Machine-learning estimates, not calculations

compound  functional  remark  result
CoSi (100) (P2_13) on a CsBr (110) (Pm-3m) substrate  estimated r2SCAN+rVV10  this method failed a lab check: work of separation  work of separation per unit area 0.46 J/m2
ScPt (110) (Pm-3m) on a MgWO4 (010) (P2/c) substrate  estimated r2SCAN+rVV10  this method failed a lab check: work of separation  work of separation per unit area 1.15 J/m2
Co2Si (001) (Pnma) on a MoO2 (100) (P4_2/mnm) substrate  estimated r2SCAN+rVV10  -  work of separation per unit area 2.07 J/m2
BiCuS2 (001) (Pnma) on a NaCl (110) (Fm-3m) substrate  estimated r2SCAN+rVV10  -  work of separation per unit area 0.27 J/m2
Co (111) (Fm-3m) on a ZrSiSe (001) (P4/nmm) substrate  estimated r2SCAN+rVV10  -  work of separation per unit area 1.44 J/m2
Ta (100) (Im-3m) on a FePt (101) (P4/mmm) substrate  estimated r2SCAN+rVV10  -  work of separation per unit area 4.5 J/m2
Sr (111) deposited on NbN (110) (rock salt type)  estimated r2SCAN+rVV10  this method has passed no lab check, and failed one on pairs that react  interface separation energy 2.41 J/m2
Si (100) (Fd-3m) on a HfGeTe4 (010) (Cmc2_1) substrate  estimated r2SCAN+rVV10  -  work of separation per unit area 1.02 J/m2
Fm-3m CaSe(100) on Fm-3m SnF3(100)  estimated r2SCAN+rVV10  -  work of separation per unit area 0.62 J/m2
Nb3B2 (100) (P4/mbm) on a Ti2O (01-11) (P-3m1) substrate  estimated r2SCAN+rVV10  -  work of separation per unit area 3.7 J/m2
BeS (100) (F-43m) on an OsAl2 (001) (I4/mmm) substrate  estimated r2SCAN+rVV10  -  work of separation per unit area 1.44 J/m2
I41/a CaWO4(101) on Cmcm KCuO2(110)  estimated r2SCAN+rVV10  -  work of separation per unit area 0.89 J/m2
P21/m ZrTe3(10-1) on P3121 IrGe4(0001)  estimated r2SCAN+rVV10  -  work of separation per unit area 1.07 J/m2
ZrB12 (110) (Fm-3m) on a Cr (100) (Im-3m) substrate  estimated r2SCAN+rVV10  -  work of separation per unit area 5.56 J/m2
Pnma CsPbBr3(010) on I4/mmm Bi2O2Se(103)  estimated r2SCAN+rVV10  -  work of separation per unit area 0.52 J/m2
Ta2C (01-11) (P-3m1) on a BiAlO3 (11-20) (R3c) substrate  estimated r2SCAN+rVV10  this method failed a lab check: work of separation  work of separation per unit area 3.11 J/m2
CrO2 (100) (P4_2/mnm) on a GeSe (100) (Pnma) substrate  estimated r2SCAN+rVV10  this method failed a lab check: work of separation  work of separation per unit area 0.67 J/m2
CrO2 (101) (P4_2/mnm) on a PdSi (101) (Pnma) substrate  estimated r2SCAN+rVV10  -  work of separation per unit area 1.83 J/m2
La2SiO5 (10-1) (P2_1/c) on a BiOCl (001) (P4/nmm) substrate  estimated r2SCAN+rVV10  -  work of separation per unit area 0.34 J/m2
TiTc (110) (Pm-3m) on a BeO (11-20) (P6_3mc) substrate  estimated r2SCAN+rVV10  this method failed a lab check: work of separation  work of separation per unit area 1.22 J/m2
Cd(0001) on WB(110) (α-MoB structure)  estimated r2SCAN+rVV10  this method has passed no lab check, and failed one on pairs that react  interface separation energy 1.72 J/m2
LaTe (100) (Fm-3m) on a Sc3InN (111) (Pm-3m) substrate  estimated r2SCAN+rVV10  -  work of separation per unit area 1.4 J/m2
ZrSi2 (001) (Cmcm) on a TiN (100) (Fm-3m) substrate  estimated r2SCAN+rVV10  -  work of separation per unit area 1.7 J/m2
InGaAs2 (100) (P-4m2) [zincblende (110)] on a Rb2PbCl6 (110) (Fm-3m) substrate  estimated r2SCAN+rVV10  -  work of separation per unit area 0.77 J/m2